* Li10Lu2Al2HgS12 [Pnma, #62], at 300 K: ML-r2SCAN+rVV10 phonon frequency at which cumulative κ_lat reaches 50% of the total 32.6 cm^-1
* Li2CdSnS4 [P21], at 300 K: ML-r2SCAN+rVV10 phonon frequency at which cumulative κ_lat reaches 50% of the total 32.9 cm^-1
* ZnCd3Te4SeS [P-1], at 300 K: ML-r2SCAN+rVV10 phonon frequency at which cumulative κ_lat reaches 50% of the total 22.6 cm^-1
* NiIrO3 [Pnma], at 300 K: ML-r²SCAN phonon frequency at which cumulative κ_lat reaches 50% of the total 68.5 cm^-1
* In3AsTe3 [Cm], at 300 K: ML-r2SCAN+rVV10 phonon frequency at which cumulative κ_lat reaches 50% of the total 33.5 cm^-1
* Li2AlF5 [C2/c, #15], at 300 K: ML-r2SCAN+U phonon frequency at which cumulative κ_lat reaches 50% of the total 80.0 cm^-1
* W6PoSe6S5 [P31m], at 300 K: ML-r²SCAN phonon frequency at which cumulative κ_lat reaches 50% of the total 62.8 cm^-1
* C9H13ClO4 [P21, #4], at 300 K: ML-r²SCAN phonon frequency at which cumulative κ_lat reaches 50% of the total 42.8 cm^-1
* CaCdFeTaO6 [R3, #146], at 300 K: ML-r2SCAN+U phonon frequency at which cumulative κ_lat reaches 50% of the total 55.5 cm^-1
* BaPd(CrO3)2 [C2/c], at 300 K: ML-r²SCAN phonon frequency at which cumulative κ_lat reaches 50% of the total 72.7 cm^-1
* KNb3O8 [C2/m, #12], at 300 K: ML-r2SCAN+U phonon frequency at which cumulative κ_lat reaches 50% of the total 64.1 cm^-1
* LuNaO2 [R-3m, #166], at 300 K: ML-r²SCAN phonon frequency at which cumulative κ_lat reaches 50% of the total 78.6 cm^-1